Surrogate-model predictions

cubic LaB6(111) grown on hexagonal V2AlC(0001) was studied in ML-r²SCAN+rVV10, where its work of separation equals 4.1 J/m².
Within ML-r²SCAN+rVV10, antifluorite Rh2P(111) grown on α-Ti2Se(010) is found to have a work of separation of 3 J/m².